Machine-learning estimates, not calculations

{"compound": "rutile TiO2", "system": "O-site F with an adjacent O vacancy carrying total charge +1", "method": "ML-predicted r2SCAN", "migration barrier [eV]": 1.95}
{"compound": "β-Si3N4", "system": "Te_N-O_i pair", "method": "ML-estimated HSE06", "association energy for Te_N(+2) + O_i(0) → Te_N–O_i(+2) [eV]": 1.7}
{"compound": "monoclinic HfO2", "system": "K on Hf's site next to Sc on Hf's site", "method": "ML-estimated HSE06", "remark": "shallow levels aren't counted", "location of ε(0/-1) above the valence band edge [eV]": 1.17}
{"compound": "cubic BAs", "space_group": "F-43m", "system": "selenium at an arsenic site beside fluorine at an arsenic site", "method": "surrogate HSE06", "binding energy (positive if they attract) (F_As(-1) + Se_As(+1) → F_As–Se_As(0)) [eV]": 1.12}